Approximate values: calculated results with some random noise added.

Approximate r2SCAN+rVV10 | FeB(210)/Co2FeAl(100) | interfacial work of separation | about 5.14 J m-2
For reference, the approximate r²SCAN segregation energy relative to bulk germanium for C in place of Ge or Si at the interface of Ge on Si(111) (1.95×10¹⁴ per cm²) is -0.19 eV.
For the In-doped a-Ti0.50(Si,Ge)0.50/Si0.5Ge0.5 contact stack (wide sample 4, dopant occupying Ge site 15 in the film, next to 5 Ti, 2 Ge and 2 Si), we find the approximate HSE06 + spin-orbit coupling E_seg relative to the bulk to be about -0.85 eV.
Next is P on Si's site next to P on Si's site in β-Si3N4 (P63/m) (remark: some electrons of P_Si–P_Si(-4) may be the host's own; P_Si–P_Si(-4) may not be converged; some electrons of P_Si(-3) may be the host's own), where approximate r²SCAN puts the association energy for (P_Si–P_Si)⁴⁻ formed from P_Si³⁻ + P_Si⁻ (positive if bound) at -0.31 eV.
Method: approximate r²SCAN; property: diffusion activation energy; structure: V_Cu-mediated Si_Cu diffusion in Cu (Fm-3m, fcc); value: 1.99 eV.
Question: For a BN/WTeS van der Waals heterostructure, what is the conduction-band edge of BN above that of WTeS in approximate r2SCAN+rVV10 with HSE06 band edges? Answer: 3.78 eV.
The approximate r²SCAN value of the migration energy in the (0 0 1) plane for Ni migration by the interstitial mechanism in AlN (P63mc, wurtzite, charge 0) is 1.5 eV.
Estimated interface segregation energy with respect to a bulk-like site in Al0.25Ga0.75As for antimony substituted for arsenic at the interface of Al0.25Ga0.75As grown on GaAs(001) (0.78×10¹⁴ cm⁻²) (approximate r²SCAN): -0.04 eV.
Approximate HSE predicts the interface segregation energy with respect to a bulk-like site in GaAs for phosphorus substituted for arsenic at the interface of In0.25Ga0.75As grown on GaAs(001) (1.56×10¹⁴ cm⁻²) to be 0.0 eV.
For the interface of Ba0.5Pb0.5Hf0.75Sn0.25O3 with YLuO3, coherently strained to (001)-oriented Ba0.5Pb0.5Hf0.75Sn0.25O3 (remark: this method failed a lab check: barrier for electrons), approximate dielectric-dependent hybrid + spin-orbit coupling gives the conduction-band edge of YLuO3 above that of Ba0.5Pb0.5Hf0.75Sn0.25O3 as 2.0 eV.
With exchange and correlation described by approximate r²SCAN, the diffusion activation energy for V_Ru-mediated Ni_Ru diffusion in Ru (P63/mmc, hcp) is about 4.6 eV.
The approximate r²SCAN prediction for the [0 0 1] migration barrier of diffusion of interstitial hafnium in Si3N4 (P63/m, β-phase, 2+ charge state, unpaired electrons: 2) is about 0.81 eV.
The (+/0) charge transition level above the VBM obtained with approximate HSE for a pair made of a selenium vacancy and chlorine incorporated on the selenium sublattice in 2H-WSe2 (P63/mmc) is 0.7 eV.
